# Estimates from a network trained on simulations for materials that may not exist

Calculations on a dilute Sb solute in Pt in Fm-3m with ML-DFT (r2SCAN) yield a solution energy E_sol (elemental solute reference) of -0.57 eV.

Calculations on a dilute Ru solute in W in Im-3m with ML-DFT (r2SCAN) yield a solution energy E_sol (elemental solute reference) of 0.86 eV.

With ML-DFT (r2SCAN), we obtain for a dilute Ru solute in Ta in Im-3m a solution energy E_sol (elemental solute reference) of -1.34 eV.

With ML-DFT (r2SCAN), we obtain for an isolated As solute atom in aluminum in P4132, No. 213 a solution energy E_sol (elemental solute reference) of 0.58 eV.

With ML-DFT (r2SCAN), we obtain for a dilute Co solute in Sn in I41/amd a solution energy E_sol (elemental solute reference) of 1.30 eV.

With ML-DFT (r2SCAN), we obtain for a dilute P solute in Zn in Fm-3m a solution energy E_sol (elemental solute reference) of 0.83 eV.

With ML-DFT (r2SCAN), we obtain for a dilute Mn solute in Zr in P63/mmc a solution energy E_sol (elemental solute reference) of 0.36 eV.

Calculations on a dilute As solute in Cr in Im-3m with ML-DFT (r2SCAN) yield a solution energy E_sol (elemental solute reference) of 0.46 eV.